Estimates for ideal, clean interfaces

{"formula": "TiW (100) (Fd-3m) [bcc (100)] on BaAu2P4 (001) (Fddd)", "xc": "surrogate r²SCAN+rVV10", "remark": "this method failed a lab check: work of separation", "W_sep [J/m^2]": 4.26}
{"formula": "Pm-3m BaNbO3(111) on P63/mmc Ti2AlN(0001)", "xc": "surrogate r²SCAN+rVV10", "W_sep [J/m^2]": 2.52}